Machine-learning estimates, not calculations

{"compound": "α-Al2O3", "system": "complex of La substituting for Al and Fe substituting for Al", "method": "ML-estimated HSE06", "Eb for Fe_Al^-2 + La_Al^0 -> (Fe_Al-La_Al)^-2 (energy released on pairing) [eV]": 0.44}
{"compound": "4H-SiC", "system": "complex of a K interstitial and B substituting for C", "method": "estimated HSE06", "Eb for B_C^0 + K_i^+1 -> (B_C-K_i)^+1 (energy released on pairing) [eV]": 0.49}
{"compound": "baddeleyite-type HfO2", "system": "complex of Zr substituting for Hf and Br substituting for O", "method": "surrogate HSE06", "Eb for Br_O^0 + Zr_Hf^0 -> (Br_O-Zr_Hf)^0 (energy released on pairing) [eV]": 0.32}
{"compound": "wurtzite GaN", "space_group": "P63mc", "system": "Se on N's site next to Sr on Ga's site", "method": "surrogate HSE06", "Eb for Se_N^+1 + Sr_Ga^-1 -> (Se_N-Sr_Ga)^0 (energy released on pairing) [eV]": 0.38}
{"compound": "monoclinic ZrO2", "system": "complex of the Zr self-interstitial and Ti substituting for Zr", "method": "ML-predicted HSE06", "Eb for neutral pair from neutral constituents (energy released on pairing) [eV]": 2.07}